formula, symmetry, case, functional, formation energy before relaxation [eV]
Cu3V4Te8, Cm, "neutral vanadium monovacancy, V-rich", ML-r2SCAN, 1.91
Al4SbP3, P-43m, "neutral P monovacancy, P-rich", ML-r²SCAN+rVV10, 4.39
GeSe, P42/m, "neutral Ge vacancy, Ge-rich", ML-r2SCAN, 1.68
Nb6Te, C2/c, "neutral Nb monovacancy, Nb-rich", ML-r2SCAN, 1.71